Estimates, from a fitted model

Columns: ML-estimated bandgap [eV]; ML-estimated ΔH_f [eV/atom]; ML-estimated atomic volume [Å³]
Al<sub>0.94</sub>Cr<sub>0.06</sub>WO<sub>4</sub>, 2.0 -2.68 9.97
LaMg2TaN4, 2.7 -1.35 14.04
Rb0.3K0.7HoTe2, 2.3 -1.56 35.5
Si0.96Mn0.04C, 2.4 -0.33 10.58
ErAs<sub>2</sub>BiO<sub>8</sub>, 3.7 -2.02 13.33
Cs<sub>0.24</sub>K<sub>1.76</sub>Te, 2.6 -1.22 45.3
Zn1.1Ga1.8Ge0.04Si0.06O4, 4.6 -2.18 10.85
Ca6ZrS7.7Se0.3, 2.9 -2.30 23.5
Na<sub>6</sub>Eu<sub>2</sub>As<sub>2</sub>O<sub>11</sub>, 3.2 -2.32 13.86
InBiTeO6, 3.2 -1.44 13.67
P1 C11.2Ru4.8H23N3O6, 3.4 -0.31 9.80
SmRbTeS, 2.7 -1.85 33.0
MnAl2SnPbO8, 2.4 -2.36 12.83
TaZnNO<sub>2</sub>, 2.8 -1.94 11.10
KMg<sub>4</sub>As<sub>3</sub>, 1.4 -0.77 25.0
P4<sub>2</sub>/mnm Mg<sub>0.75</sub>Ni<sub>0.25</sub>F<sub>2</sub>, 6.6 -3.44 10.82